Estimates, from a fitted model

Columns: ML-estimated band gap energy [electron-volts]; ML-estimated highest phonon frequency [cm-1]; ML-estimated volume per atom [Å³]; ML-estimated heat of formation [eV atom⁻¹]
Sr0.3Zn0.7O = 3.6 621 13.1 -2.18
TaHO2 [Pmn21] = 3.3 1959 9.1 -2.01
Si0.97Ge0.03 = 1.1 523 20 -0.06
BiFe0.98Ni0.02O3 = 2.3 645 12.9 -1.47
CaBiSe3 [P212121] = 0.73 209 27 -1.02
KLa2Ag3Te5 = 1.3 163 31 -1.07
Sr2NiTi2O7 = 2.8 804 12.6 -3.04
KMg0.9Be0.1Bi = 0.03 347 33 -0.52
Ca2V4W2.76S0.24O18 = 1.7 1016 13.0 -2.56
Zn0.55Ga0.43P0.45S0.57 = 2.5 393 20 -0.79
Cs0.9Rb0.1AlCdS3 = 3.5 485 28 -1.29
ZnGeSb2 = 0.54 237 28 -0.08
Li1.8S0.85Se0.15 = 3.9 433 16.1 -1.51
Sb2Se1.39S1.61 = 1.4 298 25 -0.27
Sn0.54Ca0.46S [Fm-3m] = 1.4 254 24 -1.38
SrCa2Zn2CdSb4 = 0.44 205 28 -0.71